Properties predicted by machine learning

At the ML-r²SCAN level, the (0001) surface plane of TeMo2C2O2 [R-3m] shows a specific surface energy of 0.03 J m⁻². At the ML-r²SCAN level, the (10-12) surface plane of Pt2Si2Sb [P63/mmc] shows a specific surface energy of 0.91 J m⁻². At the ML-r²SCAN level, the (211) surface plane of In8Au3Ca3 [Immm] shows a specific surface energy of 0.71 J m⁻². According to ML-r2SCAN+rVV10, the (101) surface plane of AlO2F2 [Fmm2] has a specific surface energy of 0.52 J m⁻².